Estimates, from a fitted model

# ML-estimated photoelectric threshold [eV]; ML-estimated tensile modulus [GPa]; ML-estimated formation enthalpy per atom [eV atom⁻¹]
Ca₀.₉₉Mg₀.₀₁SnO₃ is 7.5, 214, -2.61
Ba₉Ti₃Sn₂Se₁₉ is 5.3, 45.1, -1.72
Zn₀.₉₈Sn₁.₀₂N₂ is 6.0, 178, -0.15
CsRbMgBr4 is 6.5, 16.2, -1.99
K₃ErBr₆ is 6.9, 18.2, -2.11
Kr₀.₉₇Cr₀.₀₃ is 10.8, 4.43, -0.83
Al₀.₉Ga₀.₁As is 5.9, 105, -0.57
BaBe2P2 is 3.9, 114, -0.85
TiGe₂Se₄ is 5.4, 52, -0.66
Ba0.89La0.11SnO3 [Pm-3m] is 6.5, 227, -2.63
GeS1.9Te0.1 is 6.7, 30.7, -0.42
TbHoO3 [Pnma] is 6.6, 194, -3.88
SnCBr3N2O5 is 7.7, 15.6, -0.46
SnH₆NCl₃O is 6.8, 20.0, -0.79
Zn₀.₃₆Sn₁.₆₄N₂ is 5.4, 170, 0.01
CsTe3Cl6Br is 6.5, 18.4, -0.89
GdSb₄S₂ is 4.8, 58, -0.74
Sr₂ZnP₂ is 3.7, 77, -1.04
InCuF5 is 8.9, 66, -2.36
InB2Sb3 [Cc] is 4.8, 111, 0.15
Ho₂Te₃ is 5.3, 61, -1.56
CeCdP₂ is 4.5, 93, -0.97
BaLiAs is 3.4, 62, -1.11
CaBr is 4.5, 36.5, -1.89
Zn₀.₈Sn₁.₂S₂ is 5.5, 49.9, -0.63
Ca₂LaPN₄ [#31] is 3.9, 153, -1.38
FePb₂Se₂S₂ is 5.1, 37.3, -0.44
NiFS₃ is 6.5, 56, -0.69
Cs₂LiCuF₆ is 7.0, 37.6, -2.60
K₃BeVS₅ is 5.3, 26.4, -1.28
NdMg3P3 is 4.9, 100, -1.06